Surrogate-model predictions for possibly hypothetical materials (not calculations)

Cr4TaNd in F-43m | ML-DFT-r2SCAN | bare conduction-electron plasma energy E_p 2.5 eV
InAsSe3 in C2/m | ML-r2SCAN+rVV10 | estimated derivative of the smallest direct gap with respect to ln V -0.8 eV
GaAgMg2Ba in I4mm | ML-DFT-r2SCAN | bare conduction-electron plasma energy E_p 4.2 eV
Ca9Al2Sn6Pt3Rh3 in C2 | ML-DFT-r2SCAN | absorptive part of the interband relative permittivity at 2 eV 15
Ag2SrO2 in C2/c | ML-DD-r2SCANH with spin-orbit coupling | offset of the lowest direct gap above the band gap computed with DD-r²SCANH 0.10 eV
PtTiSF6 in I-42d | ML-r2SCAN+U shifted to the HSE06 gap | direct absorption onset at α = 1 μm⁻¹ 3.0 eV
HgYF5 in C2/c, at 300 K | ML-r2SCAN+U | anharmonic linewidth/frequency (heat-capacity-weighted, %) 6.5
AgCr5 in P4/mmm | ML-DFT-r2SCAN | wavelength at the reflectance minimum 505 nm